Machine-learning estimates, not calculations

Task: estimate the surrogate r2SCAN+rVV10 result for Cmc2_1 Ag5SbS4(010) deposited on R-3m RbDyS2(10-14).
Answer: separation work 0.62 J m-2